| Compound | Space group | Case | Theory | Remark | Charge-state transition level (+/0) referenced to the VBM [eV] |
|---|---|---|---|---|---|
| Bi6TeO12 | R-3 | F on O's site | ML-r2SCAN with HSE06 band edges | further charges may be stable | 2.51 |
| VGdO₄ | Pbcn, #60 | O self-interstitial (Oᵢ) | ML-r2SCAN with HSE06 band edges | further charges may be stable | 1.34 |
| ScNb2O2N3 | Cmcm | Ag on O's site | ML-DD-RSH-CAM | further charges may be stable | 2.38 |
| Mg₂Si₅O₁₂ | Pmma, #51 | Sn substituting for Mg (Sn_{Mg}) | ML-hybrid DFT (HSE06) | further charges may be stable | 2.93 |